Estimates for ideal, clean interfaces

Q: What does surrogate r2SCAN+rVV10 give for a tetragonal silver gallium telluride (101)/orthorhombic CsCuO(110) junction?
A: The W_sep is 0.34 J/m2.

Q: What does surrogate r2SCAN+rVV10 give for an orthorhombic tantalum monoboride (111)/cubic palladium diantimonide (111) junction?
A: The W_sep is 2.96 J/m2.

Q: What does surrogate r2SCAN+rVV10 give for P-6m2 NbN(10-10) on Im-3m Fe(100)?
A: The W_sep is 3.96 J/m2.

Q: What does surrogate r2SCAN+rVV10 give for a tetragonal iridium oxide (101)/tetragonal SrGa4(103) junction?
A: The W_sep is 2.76 J/m2.

Q: What does surrogate r2SCAN+rVV10 give for Pb(001) on ZnTiO3(10−14) (ilmenite structure) (remark: this method failed a lab check: a work of adhesion's change between two substrates)?
A: The W_sep is 0.49 J/m2.

Q: What does surrogate r2SCAN+rVV10 give for the Si-terminated pentamolybdenum trisilicide (110) (W5Si3 type)–calcium(111) interface (remark: this method has passed no lab check, and failed one on pairs that react)?
A: The W_sep is 2.25 J/m2.

Q: What does surrogate r2SCAN+rVV10 give for I-43d Bi4Ge3O12(110) on P4/nmm SrHCl(001)?
A: The W_sep is 0.45 J/m2.

Q: What does surrogate r2SCAN+rVV10 give for a rhombohedral indium fluoride (01-12)/orthorhombic magnesium germanium nitride (010) junction?
A: The W_sep is 2.03 J/m2.

Task: estimate the surrogate r2SCAN+rVV10 result for a tetragonal titanium trialuminide (001)/hexagonal carbon(0001) junction.
Answer: W_sep 0.7 J/m2

Task: estimate the surrogate r2SCAN+rVV10 result for P-3m1 Co2AlSi2(0001) on P63/mcm Sc5Si3(0001).
Answer: W_sep 2.99 J/m2

Q: What does surrogate r2SCAN+rVV10 give for F-43m SiGe(110) on Pnma GeSe(001)?
A: The W_sep is 1.23 J/m2.

Q: What does surrogate r2SCAN+rVV10 give for I4/m Nb5Te4(110) on R-3c LaAlO3(11-20) (remark: this method failed a lab check: work of separation)?
A: The W_sep is 0.79 J/m2.